According to ML-r²SCAN, triclinic La2 Sc2 Y5(001) surface in P-1 has a work function of 3.04 eV.